P-62m Pd2Si(10-10) on P-4m2 AlInP2(100) [zincblende (110)] | ML-r2SCAN+rVV10 (remark: this method failed a lab check) | work of separation 1.79 J m⁻²
Re(0001) on Ta2C(01−12) (anti-CdI2 structure) | ML-r2SCAN+rVV10 (remark: this method failed a lab check) | work of separation 4.31 J m⁻²
ZrYON glass (37.1 at.% Zr, 2.8 at.% Y, 23.4 at.% O and 36.7 at.% N) | ML-r2SCAN+rVV10 (remark: a learned potential made the glass) | density 5.54 g/cm³
Hf5Ge3 on InGaAs2(110) | ML-DFT-r2SCAN | interfacial energy 0.36 J m⁻²
Sc$_{2}$O$_{2}$S(0001)/RbTbSe$_{2}$(0001) | ML-r2SCAN+rVV10 with HSE06 band edges (remark: 4f levels left out) | valence band lineup (Sc$_{2}$O$_{2}$S measured from RbTbSe$_{2}$) -3.03 eV
tantalum hafnium oxide glass (Hf/(Ta+Hf) = 0.19) | ML-r2SCAN+rVV10 (remark: a learned potential made the glass) | modulus of elasticity 99 GPa
SnNbRu$_{2}$ (space group #139) | ML-DFT-r2SCAN | unscreened plasma frequency 3.88 eV
AlSb$_{0.5}$As$_{0.5}$/Al$_{0.9375}$In$_{0.0625}$As heterojunction on a (110) GaSb substrate | ML-HSE06 + SOC (remark: this method failed a lab check) | valence band lineup (AlAs$_{0.5}$Sb$_{0.5}$ measured from In$_{0.0625}$Al$_{0.9375}$As) 0.24 eV
Nb$_{2}$CaO$_{5}$ (space group #65), (100) facet | ML-DFT-r2SCAN | vacuum work function 2.71 eV
K2TeS (space group Fmmm) | ML-DFT-r2SCAN | r2SCAN electronic dielectric constant 4.00
Ni$_{4}$CoUBSb$_{2}$ (space group #12) | ML-DFT-r2SCAN | shear modulus 49 GPa
Ca2Mn2In (space group P-3m1) | ML-r2SCAN+rVV10 | shear modulus 24.5 GPa